1. AgAlP$_{2}$S$_{6}$ (space group P$\bar{3}$1c), Ag-on-S antisite defect (AgS), in the growth that favours it most: ML-r2SCAN with HSE06 band edges (remark: further charges may be stable) formation energy with the Fermi level at midgap 1.67 eV
2. Cs$_{3}$TeO$_{4}$F (space group P$\bar{4}$3m): ML-r²SCAN m$_{h}$* 8.1 m_e
3. YPtAs (100) (space group F$\bar{4}$3m), from the bulk band edges: ML-HSE06 E$_{vac}$ − E$_{VBM}$ 4.02 eV
4. CaY$_{2}$AlZn$_{4}$ (space group Pmm2): ML-r²SCAN ħω_p 3.79 eV
5. Ba$_{2}$Ca$_{4}$AmO$_{8}$ (space group Fm$\bar{3}$m): ML-r²SCAN predicted energy band gap 0.75 eV
6. Ga$_{0.5625}$In$_{0.4375}$As–InP$_{0.75}$As$_{0.25}$ heterointerface on a (001) In$_{0.75}$Al$_{0.25}$As substrate: ML-HSE06 with spin–orbit coupling (remark: this method failed a lab check) valence band offset of In$_{0.4375}$Ga$_{0.5625}$As with respect to InAs$_{0.25}$P$_{0.75}$ 0.37 eV
7. CoP$_{2}$ (100) (space group P2$_{1}$/c), from the bulk band edges: ML-r²SCAN E$_{vac}$ − E$_{VBM}$ 5.32 eV
8. Sr2DyNbO6 (space group P21/c), Cl on O's site: ML-r2SCAN with HSE06 band edges (remark: further charges may be stable; 4f levels left out) trap level E$_{t}$ − E$_{v}$ (+/0) 4.31 eV
9. La2O2S (space group I4/mmm), La and S on each other's sites, charge: 0: ML-r²SCAN site-exchange energy for two neighboring atoms 10.82 eV
10. Sr$_{3}$InGa$_{4}$Pd$_{5}$ (space group R$\bar{3}$): ML-r²SCAN formation energy -0.70 eV atom⁻¹
11. interface between Ti (0001) and TiO2-ended BaTiO$_{3}$ (001) (cubic perovskite structure): ML-r2SCAN+rVV10 (remark: this method failed a lab check) interfacial cleavage energy 3.54 J m-2
12. Nb(110) on CaTiO3(001) (orthorhombic perovskite structure): ML-r2SCAN+rVV10 with HSE06 band edges barrier height Φ$_{Bn}$ -0.02 eV